# A fitted model's guesses for possibly hypothetical materials

With ML-HSE06, we obtain for BaGe8O16 (space group Pmmn) an estimated band gap of 4.27 eV.
With ML-HSE06, we obtain for Hg6Ta3Nb3O12(YO3)4 (space group P-1) an estimated band gap of 2.92 eV.
Calculations on Al2CS (space group P-3m1) with ML-GW (G0W0 from r2SCAN) yield an estimated band gap of 3.42 eV.
Calculations on Ta2ZrN4 (space group Cmcm, No. 63) with ML-HSE06 yield an estimated band gap of 0.00 eV.
With ML-HSE06, we obtain for GaAgTeS (space group I2_12_12_1, No. 24) an estimated band gap of 1.59 eV.
Calculations on SnScTlS4 (space group P-1, No. 2) with ML-HSE06 yield an estimated band gap of 1.85 eV.
Calculations on HfInScS5 (space group C2/c, No. 15) with ML-HSE06 yield an estimated band gap of 2.17 eV.
With ML-HSE06, we obtain for Nb2BaO6 (space group Pmma, No. 51) an estimated band gap of 3.39 eV.